# Values estimated by a neural network for possibly hypothetical materials (not first-principles results)

- Sc5Pt2Sb (I4/mcm): ML-r²SCAN total magnetic moment per atom 0.017 μ_B/atom
- Ba2Sr6AlFe2Ge10 (Fmm2, no. 42): ML-r²SCAN mean sound velocity vm 2.73 km s⁻¹
- Ce3MnC3 (Cmcm): ML-r²SCAN first (lowest) plasmon energy 13.2 eV
- Ta3Nb2Ru (C2/m): ML-r²SCAN Young's modulus of elasticity 208 GPa
- Ti10BSn6 (P-31m): ML-r²SCAN E_coh 4.74 eV/atom
- K2Na2Sm4Ta2O13 (C2/c, no. 15): ML-r²SCAN mean LO phonon frequency ωLO 58.7 meV
- S20H12F6O4 (P-1): ML-r²SCAN+rVV10 mean atomic volume 15.8 Å³/atom
- CsNi(CO3)2 (C2/c): ML-r²SCAN+U largest spin magnetic moment in an atom-centered sphere 1.61 μB